Surrogate-model predictions for known or invented materials (not first-principles results)

Calculations on a Ta3MnW8(111) slab (#8) with ML-RPBE yield a DFT (RPBE) adsorption energy for H* of -0.8 eV.

Calculations on a CoIn2S4(100) slab (#12) with an ML model of the study of adsorption in HSE06 (starting from r²SCAN+rVV10's structures) yield a hybrid-DFT (HSE06) adsorption energy for *S of 0.7 eV.

Calculations on a Pd6HgAl(100) slab (#225) with ML-r2SCAN yield a N adsorption energy (r2SCAN) of 0.5 eV.

With ML-RPBE, we obtain for a Ca2Ir3O8(11-2) slab (#12) a DFT (RPBE) adsorption energy for H* of -0.8 eV.

Calculations on a Nb4MoSn2Mg(110) slab (#140) with ML-RPBE yield an E_ads of CO (RPBE) of -2.1 eV.

With an ML model of the study of adsorption in HSE06+D4 (starting from r²SCAN's structures), we obtain for the (001) surface of Ti4Co2C3 (P2/m) a HSE06-D4 adsorption energy of OH of -1.2 eV.

Calculations on an Ag2Zn3Cu(11-20) slab (#166) with ML-RPBE yield a DFT (RPBE) adsorption energy for N* of 1.1 eV.

Calculations on a Nb4Al2Zn5(10-1) slab (#10) with an ML model of the study of adsorption in HSE06 (starting from r²SCAN's structures) yield a HSE06 adsorption energy of CO of -2.1 eV.

Calculations on the (213) surface of RbReO4 (I41/a) with an ML model of the study of adsorption in HSE06 (starting from r²SCAN's structures) yield a HSE06 adsorption energy of CO of -0.2 eV.

Calculations on an AgScTe2(110) slab (#122) with an ML model of the study of adsorption in HSE06+D4 (starting from r²SCAN's structures) yield a ΔE_ads of H (HSE06-D4) of 0.9 eV.

With an ML model of the study of adsorption in HSE06 (starting from r²SCAN's structures), we obtain for a pyrochlore lutetium stannate(311) slab a HSE06 adsorption energy of H2O of -1.6 eV.

With ML-r2SCAN, we obtain for a Nb2Pd6Pt(100) slab (#12) a H adsorption energy (r2SCAN) of -0.6 eV.

Calculations on a CsAsP2O8(01-11) slab (#147) with an ML model of the study of adsorption in HSE06 (starting from r²SCAN+rVV10's structures) yield a hybrid-DFT (HSE06) adsorption energy for *S of 0.9 eV.

Calculations on a NbMo3(111) slab (#225) with ML-RPBE yield a DFT (RPBE) adsorption energy for N* of -1.5 eV.

With ML-BEEF-vdW, on RPBE's structures, we obtain for a Ti5Nb2Al4Cr5(11-20) slab (#150) an energy of adsorption E_ad of hydrogen at the BEEF-vdW level of -0.9 eV.

Calculations on the (210) surface of Hf8ReOs7 (Pm-3m) with an ML model of the study of adsorption in HSE06+D4 (starting from r²SCAN's structures) yield a ΔE_ads of H (HSE06-D4) of -1.3 eV.